Approximate values from a learned model

With ML-r2SCAN+rVV10, we obtain for R-3m PtCoO2(01-12) on I4/mmm Rb2HgO2(001) (remark: this method failed a lab check) an interfacial work of separation of 0.41 J/m².
Calculations on a La0.5Y0.5GaO3/NaSbO3 heterostructure, (001) orientation, at the in-plane lattice constant of LaAlO3 with an ML model of a dielectric-dependent hybrid + spin-orbit coupling (remark: this method failed a lab check) yield a valence band discontinuity ΔEv (positive if higher in La0.5Y0.5GaO3) of 0.83 eV.
With ML-r2SCAN, we obtain for the Zr3Cu4Si2/AlP(001) interface an interfacial energy of 0.46 J/m².
With ML-r2SCAN, we obtain for a crystalline Ni3Al/amorphous Al2O3 stack (remark: a learned potential made the glass; this method failed a lab check) an effective metal work function of 4.62 eV.
Calculations on the (010) surface plane of Ca3SbBi (Pnma) (from the bulk band edges) with ML-HSE06 yield an ionization potential (IP) of 3.52 eV.
Calculations on the (11-20) surface plane of PbZr3O2 (P6_3/mmc) with ML-r2SCAN yield a surface formation energy of 1.06 J/m².
With ML-r2SCAN+U, we obtain for Bi and Mo on each other's sites in Gd3Bi9MoO20 (I4mm) (charge: 0) a total energy change on exchanging the positions of two nearby atoms of 1.15 eV.
With ML-HSE06, we obtain for ZnSi53 (F-43m) a predicted E_gap of 0.79 eV.